Learned estimates of DFT results for materials that may not exist (not first-principles results)

Formula	Space group	Functional	Electron effective mass along [001] [m0]
Sr9Cu2Zn4O14	C2/m	ML-r2SCAN	0.45
Rb2MgSnF6	R-3	ML-r²SCAN+rVV10	1.21
CsLi2Bi	Pmmn	ML-r²SCAN+rVV10	0.191
Ba2Gd3Cr3Ti2O15	Cmmm	ML-r²SCAN+U	2.42
LaHClF	R3m	ML-r²SCAN+rVV10	10.8
K2Li2PaS4	C2/m	ML-r²SCAN+rVV10	6.6
LaGaN2	Pnma	ML-r2SCAN	0.72
Tl2CdSnCl6	R3	ML-r²SCAN+rVV10	0.55
KAsBrCl	P4mm	ML-r²SCAN+rVV10	1.61
Al2SeO2	Imm2	ML-r2SCAN	0.48
BaCu3(GeO4)3	Imma	ML-r²SCAN+U	7.1
AgBi2YS5	Cmc2_1	ML-r2SCAN	0.64
Ta3AlN6O24	R3	ML-r2SCAN	8.8
Na5Eu4Si4O16F	I-4	ML-r2SCAN	21.9
TlHgInI2	P2_1/m	ML-r²SCAN+rVV10	0.36
RbZnAlF6	Imma	ML-r2SCAN	0.58
HfCuO4	C2/m	ML-r²SCAN+U	3.5
TiGeWO6	P-31c	ML-r²SCAN+U	2.72
Co3TeO8	P63mc	ML-r²SCAN+U	17.0
Sr4PbO5	I4	ML-r2SCAN	0.65
Sc3SbS7	Cmcm	ML-r2SCAN	0.55
RaSr4ClF9	R3m	ML-r2SCAN	0.54
Ba2ZnO5	I4mm	ML-r2SCAN	2.25
KRb2Te3P2	R-3m	ML-r²SCAN+rVV10	0.97